Approximate values from a learned model for real and hypothetical materials (not simulated directly).

[ML-HSE06 + spin-orbit coupling] junction between InP0.8125Sb0.1875 and InAs0.3125P0.6875, (001) orientation, at the in-plane lattice constant of InP (remark: this method failed a lab check): VBM of the first layer relative to the second layer = 0.3 eV
[ML-HSE06 + spin-orbit coupling] junction between In0.8125Al0.1875As0.4375P0.5625 and In0.25Al0.75As, (001) orientation, at the in-plane lattice constant of GaSb (remark: this method failed a lab check): VBM of the first layer relative to the second layer = 0.0 eV
[ML-HSE06 + spin-orbit coupling] junction between In0.5625Ga0.4375As0.8125P0.1875 and In0.75Al0.25As, (001) orientation, at the in-plane lattice constant of In0.625Ga0.375As (remark: this method failed a lab check): VBM of the first layer relative to the second layer = 0.1 eV
[ML-HSE06 + spin-orbit coupling] junction between Hg0.625Mg0.375Te and ZnTe, (110) orientation, at the in-plane lattice constant of CdTe (remark: this method failed a lab check): VBM of the first layer relative to the second layer = -0.1 eV
[ML-HSE06 + spin-orbit coupling] junction between GaN and In0.0625Al0.9375N, (10−10) orientation, at the in-plane lattice constant of AlN (remark: this method failed a lab check): VBM of the first layer relative to the second layer = 0.8 eV
[ML-HSE06 + spin-orbit coupling] junction between Al0.0625Ga0.9375As0.5625Sb0.4375 and In0.0625Ga0.9375Sb, (001) orientation, at the in-plane lattice constant of Al0.8125Ga0.1875Sb (remark: this method failed a lab check): VBM of the first layer relative to the second layer = -0.1 eV
[ML-HSE06 + spin-orbit coupling] junction between In0.8125Ga0.1875As0.9375Sb0.0625 and AlP, (001) orientation, at the in-plane lattice constant of InP (remark: this method failed a lab check): VBM of the first layer relative to the second layer = 0.8 eV
[ML-HSE06 + spin-orbit coupling] Zn0.4375Mg0.5625Te/MgS0.125Te0.875 on CdSe0.4375Te0.5625(001) (remark: this method failed a lab check): VBM of the first layer relative to the second layer = 0.4 eV
[ML-HSE06 + spin-orbit coupling] junction between Ge and In0.5Al0.25Ga0.25P, (001) orientation, at the in-plane lattice constant of GaAs (remark: this method failed a lab check): VBM of the first layer relative to the second layer = 1.1 eV
[ML-HSE06 + spin-orbit coupling] junction between MgS0.25Se0.625Te0.125 and In0.5Ga0.5As0.5Sb0.5, (001) orientation, at the in-plane lattice constant of InP (remark: this method failed a lab check): VBM of the first layer relative to the second layer = -1.9 eV
[ML-HSE06 + spin-orbit coupling] Si0.59375Ge0.40625/Si0.875Ge0.125 on Ge(110) (remark: this method failed a lab check): VBM of the first layer relative to the second layer = 0.1 eV
[ML-HSE06 + spin-orbit coupling] junction between In0.3125Al0.6875As0.1875P0.8125 and In0.125Ga0.875As0.875Sb0.125, (001) orientation, at the in-plane lattice constant of AlAs (remark: this method failed a lab check): VBM of the first layer relative to the second layer = -1.0 eV